Learned estimates of DFT results for materials that may not exist:

When MgGeO3 (11-20) [R3c] (from the bulk band edges) is calculated with ML-r²SCAN, the ionisation energy is 8.5 eV. When CdSnAsP (0 0 1) [C2] (from the bulk band edges) is calculated with ML-HSE, the ionisation energy is 5.0 eV. We ran ML-r2SCAN+U on Lu2Ge2O7 (2 1 0) [Fd-3m] (from the bulk band edges) and found that its ionisation energy is 6.9 eV. When CaGa4O7 (1 0 0) [C2/c] (from the bulk band edges) is calculated with ML-r²SCAN, the ionisation energy is 7.0 eV.